Rough figures, taken from calculations and perturbed at random

When the Si_Hf-Cu_i pair in monoclinic HfO2 is calculated with approximate HSE06, the binding energy of the +3 complex is 1.14 eV.